formula & symmetry & method & width of the hyperbolic region [eV] \\
\hline
PtSn₂Ge & No. 69 & ML-r2SCAN meta-GGA & 0.000 \\
Sr4Tl3Ga9Pt2 & I4/mmm & ML-r2SCAN meta-GGA & 0.000 \\
Mg3Pd2Sn & P4/mmm & ML-r2SCAN meta-GGA & 0.000 \\
La8Co2IrPd & P-6m2 & ML-r2SCAN meta-GGA & 0.000 \\